# Surrogate-model predictions (not calculations)

[ML-r2SCAN+rVV10] film of niobium (110) (Im-3m) on aluminum antimonide (111)B (F-43m), lattice match 3 (remark: this method failed a lab check): work of separation (WoS) = 2.73 J/m2
[ML-r2SCAN+rVV10] P63/mmc Tl(10-10) on F-43m BeS(110) (remark: this method failed a lab check): work of separation (WoS) = 0.28 J/m2
[ML-r2SCAN+rVV10] film of cobalt distannide (100) (I4/mcm) on aluminum nitride (11-20) (P63mc) (remark: this method failed a lab check): work of separation (WoS) = 1.05 J/m2
[ML-r2SCAN+rVV10] film of nickel (100) (Fm-3m) on BBO (11-20) (R3c) (remark: this method failed a lab check): work of separation (WoS) = 0.93 J/m2
[ML-r2SCAN+rVV10] film of tin disulfide (0001) (P-3m1) on yttrium monosilicide (010) (Cmcm) (remark: this method failed a lab check): work of separation (WoS) = 2.35 J/m2
[ML-r2SCAN+rVV10] film of tantalum nitride (10-11) (P-6m2) on cesium germanium iodide (11-20) (R3m) (remark: this method failed a lab check): work of separation (WoS) = 1.78 J/m2
[ML-r2SCAN+rVV10] Fd-3m ScNi2(110) on 4H SiC(10-10) (remark: this method failed a lab check): work of separation (WoS) = 3.88 J/m2
[ML-r2SCAN+rVV10] film of strontium disulfide (001) (I4/mcm) on tantalum (110) (Im-3m) (remark: this method failed a lab check): work of separation (WoS) = 3.87 J/m2
[ML-r2SCAN+rVV10] film of trititanium aluminide (20-21) (P63/mmc) on Ba5Sb4 (001) (Cmce) (remark: this method failed a lab check): work of separation (WoS) = 1.43 J/m2
[ML-r2SCAN+rVV10] film of cadmium selenide (110) (F-43m) on CaMg2Bi2 (0001) (P-3m1) (remark: this method failed a lab check): work of separation (WoS) = 0.72 J/m2
[ML-r2SCAN+rVV10] Fm-3m PbSe(100) on R3m InGaZnO4(11-20) (remark: this method failed a lab check): work of separation (WoS) = 0.82 J/m2
[ML-r2SCAN+rVV10] film of Sc3InN (110) (Pm-3m) on silica (01-11) (P3221), lattice match 3 (remark: this method failed a lab check): work of separation (WoS) = 2.45 J/m2
[ML-r2SCAN+rVV10] film of silver (110) (Fm-3m) on lanthanum hexaboride (111) (Pm-3m) (remark: this method failed a lab check): work of separation (WoS) = 1.41 J/m2
[ML-r2SCAN+rVV10] film of barium telluride (100) (Fm-3m) on cesium lead bromide (100) (Pm-3m) (remark: this method failed a lab check): work of separation (WoS) = 0.52 J/m2
[ML-r2SCAN+rVV10] Fm-3m MgSe(100) on Pnma Sr2Si(100) (remark: this method failed a lab check): work of separation (WoS) = 0.63 J/m2
[ML-r2SCAN+rVV10] film of indium phosphide (110) (F-43m) on zirconium carbide (100) (Fm-3m) (remark: this method failed a lab check): work of separation (WoS) = 1.10 J/m2